These calculated values have been blurred a little, so none is exact.

[approximate DFT (r2SCAN)] The lowest energy found at a separation of 3.73 Å relative to the nearest-neighbor pair (charge state +2) for the v_{N}-Ca_{Ga} complex in hexagonal gallium(III) nitride is about 1.23 eV.
When the Ga_{Hf}-F_{O} complex in HfZrO4 (hafnium zirconate) (Pc, #7, ordered alloy) is treated with approximate DFT (r2SCAN), the lowest energy found at a separation of 4.77 Å relative to the nearest-neighbor pair (charge state 0) is about 0.4 eV.
We consider the Sn_{Hf}-F_{O} complex in monoclinic hafnium dioxide (P21/c, #14), for which the approximate DFT (r2SCAN) lowest energy found at a separation of 4.98 Å relative to the nearest-neighbor pair (charge state +1) is about 0.1 eV.
The value we adopt for the approximate DFT (r2SCAN) lowest energy found at a separation of 4.28 Å relative to the nearest-neighbor pair (charge state +1) of In on Hf's site next to a vacancy of O in monoclinic HfO2 (P21/c) is about 0.75 eV.
If you need the lowest energy found at a separation of 4.54 Å relative to the nearest-neighbor pair (charge state -2) for the In_{Hf}-In_{Hf} complex in monoclinic hafnium dioxide (P21/c, #14), approximate DFT (r2SCAN) gives -0.05 eV.
